Output of a DFT surrogate for real and hypothetical materials (not calculations):

formula & space group & case & functional & remark & result \\
\hline
Mg₁₆HfSi₇O₃₂ (111) & P-43m, No. 215 & - & ML-r2SCAN & - & surface energy 1.56 J/m2 \\
Rb₂CdSiS₄ & Pca2₁, No. 29 & temperature: 300 & ML-r2SCAN+rVV10 & - & mean lattice thermal conductivity with one isotope of each element at 300 K by the Boltzmann equation in r2SCAN 0.52 W/(m K) \\
amorphous Si₀.₃₇Mg₀.₃₇B₀.₂₆O₁.₅ & - & - & ML-r2SCAN+rVV10 & a learned potential made the glass & density 2.52 g/cm³ \\
Ni₂Ir₂Cu & C2/m, No. 12 & - & ML-r2SCAN+rVV10 & - & plasma frequency 3.87 eV \\
Al2VGeIr & I4mm & (100) surface & an ML model of the study of adsorption in HSE06+D4 (starting from r2SCAN's structures) & - & adsorption energy of CO by HSE06+D4 -2.02 eV \\
Ni₁₇O₂₄ (001) & P2/m, No. 10 & from the bulk band edges & ML-r2SCAN+U & - & ionization energy 6.12 eV \\
Si impurity in HCP Co at T = 700 K & - & - & ML-r2SCAN & - & free energy of segregation to grain boundaries -0.25 eV \\
hexagonal CuScO₂(11-22)/tetragonal MnF₂(100) heterointerface & - & - & ML-r2SCAN+rVV10 with HSE06 band edges & - & valence offset (film less substrate) 1.28 eV \\
Ni(111)/MoO₃(100) interface & - & - & ML-r2SCAN+rVV10 with HSE06 band edges & - & electron barrier 0.36 eV \\
Al (aluminum) & P6₃/mmc, No. 194 & dilute La dopant & ML-r2SCAN & - & heat of solution from its element 0.24 eV \\
AgHgPO₄ & Pnma, No. 62 & - & ML-HSE06 & - & predicted band gap 2.14 eV \\
amorphous Sn₀.₅₃Si₀.₂₂Hf₀.₁₆In₀.₀₉O₁.₉₅₅ & - & - & ML-r2SCAN & a learned potential made the glass & static dielectric constant 12.7 \\
amorphous In₀.₃₆Hf₀.₃₃Sn₀.₂₃W₀.₀₈O₁.₉ & - & - & ML-r2SCAN with HSE06's shift & a learned potential made the glass; this method failed a lab check & predicted Tauc gap 3.59 eV \\
EuLu₇TePb₆S₈ & I4/mmm, No. 139 & - & ML-r2SCAN & - & plasma frequency 3.25 eV \\
Se₄CSb₂ & I4/mmm, No. 139 & - & ML-r2SCAN+rVV10 & - & predicted band gap 0.00 eV \\
In₀.₃₁₂₅Ga₀.₆₈₇₅As₀.₃₁₂₅Sb₀.₆₈₇₅/In₀.₇₅Al₀.₂₅As₀.₈₇₅Sb₀.₁₂₅ heterojunction (substrate: InP(001)) & - & - & ML-HSE06 + SOC & this method failed a lab check & electron barrier from the first layer into the second -0.29 eV \\
Ca in Ru at 900 K & - & - & ML-r2SCAN & - & free energy of segregation to grain boundaries -1.11 eV \\
Ta₀.₆₂Co₀.₃₈ glass & - & - & ML-r2SCAN & a learned potential made the glass & formation energy 0.05 eV/atom \\
Co₀.₇₉Zr₀.₀₉Cu₀.₀₈Si₀.₀₄ glass & - & - & ML-r2SCAN & a learned potential made the glass & formation energy 0.02 eV/atom \\
Fe₃Ti/amorphous HfO₂ stack & - & - & ML-r2SCAN & a learned potential made the glass & unrelaxed work of separation 3.20 J/m² \\
TiN(001)/MoC(10−10) interface & - & - & ML-r2SCAN+rVV10 & this method failed a lab check & work of separation 2.53 J/m² \\
RhI3 & C2/m & - & ML-optB88-vdW & - & formation energy -0.26 eV/atom \\
KNa3Cl4 & Cmmm & (111) surface & ML-r2SCAN+rVV10 & - & surface energy 0.33 J/m2 \\
GaN/In₀.₁₈₇₅Al₀.₃₇₅Ga₀.₄₃₇₅N heterojunction (substrate: Al₀.₀₆₂₅Ga₀.₉₃₇₅N(0001)) & - & - & ML-HSE06 + SOC & this method failed a lab check & hole barrier from the first layer into the second 0.05 eV \\